The numbers that follow are not calculations or measurements: all are machine-learned estimates of what the specified method would give. Some random noise has been added.

For the Ni(001)/corundum-type Al2O3(11-20) stack with a sheet density of 4.2e14 C atoms per cm² between the layers (remark: this method failed a lab check: a work of adhesion's change between two substrates), ML-estimated r2SCAN+rVV10 gives the relaxed separation work as 1.07 J/m2.
Next is Li_Si–Li_i in Si, where ML-estimated HSE06 hybrid DFT puts the binding energy (positive if they attract) (between neutral defects) at 1.5 eV.
The segregation energy for the Pt_i defect at the plane of contact between GdSi2 and Si(110) (remark: an idealized interface), according to ML-estimated r2SCAN meta-GGA, is -3.8 eV.
ML-estimated r2SCAN meta-GGA predicts the work of separation (relaxed, with the impurity staying on whichever surface gives the lower energy) for the In(101)/baddeleyite-type HfO2(-111) interface with a sheet density of 4.6e14 Cr atoms per cm² (remark: not checked against measurements) to be about 0.52 J/m2.
